Within ML-r2SCAN+D3, amorphous Ga33As18Si11S38 (remark: a learned potential made the glass) is found to have a per-atom formation energy of -0.47 eV atom⁻¹.
Within ML-r²SCAN, amorphous Al2O3-doped SiO2 (11.1 mol% Al2O3) (remark: a learned potential made the glass) is found to have a per-atom formation energy of -2.93 eV atom⁻¹.
Within ML-r2SCAN+D3, amorphous Si5Ge3Ga3Te89 (remark: a learned potential made the glass) is found to have a per-atom formation energy of 0.07 eV atom⁻¹.
amorphous Ge10Sb19Ga14Se57 was studied in ML-r2SCAN+D3 (remark: a learned potential made the glass), where its per-atom formation energy equals -0.31 eV atom⁻¹.
Within ML-r²SCAN, a-Si0.9Ti0.1O1.22N0.52 (remark: a learned potential made the glass) is found to have a per-atom formation energy of -2.28 eV atom⁻¹.
a-Ge48Sb32S18As2 was studied in ML-r2SCAN+D3 (remark: a learned potential made the glass), where its per-atom formation energy equals -0.02 eV atom⁻¹.
amorphous Si26Ga17S57 was studied in ML-r2SCAN+D3 (remark: a learned potential made the glass), where its per-atom formation energy equals -0.53 eV atom⁻¹.
Within ML-r²SCAN, amorphous Mg56Si36Ta8 oxide (remark: a learned potential made the glass) is found to have a per-atom formation energy of -2.94 eV atom⁻¹.
Within ML-r²SCAN, a-Ge0.58Ta0.33Ti0.09O1.11N0.71 (remark: a learned potential made the glass) is found to have a per-atom formation energy of -1.76 eV atom⁻¹.
amorphous Sc52Ge48 oxynitride with 11% N was studied in ML-r²SCAN (remark: a learned potential made the glass), where its per-atom formation energy equals -2.63 eV atom⁻¹.
Within ML-r2SCAN+D3, a-Se87Si13 (remark: a learned potential made the glass) is found to have a per-atom formation energy of -0.09 eV atom⁻¹.
Within ML-r²SCAN, a-Y0.67Ge0.33O1.13N0.36 (remark: a learned potential made the glass) is found to have a per-atom formation energy of -2.70 eV atom⁻¹.
Within ML-r²SCAN, amorphous Sb80La9Al6Mg5 oxide (remark: a learned potential made the glass) is found to have a per-atom formation energy of -2.05 eV atom⁻¹.
a-SiO2-Ta2O5 (molar ratio 70.1:29.9) was studied in ML-r²SCAN (remark: a learned potential made the glass), where its per-atom formation energy equals -2.92 eV atom⁻¹.
a-Ta2O5-SrO-SiO2 (molar ratio 23.5:44.4:32.1) was studied in ML-r²SCAN (remark: a learned potential made the glass), where its per-atom formation energy equals -3.13 eV atom⁻¹.
a-Sb41Si20As18Ge14Se7 was studied in ML-r2SCAN+D3 (remark: a learned potential made the glass), where its per-atom formation energy equals 0.02 eV atom⁻¹.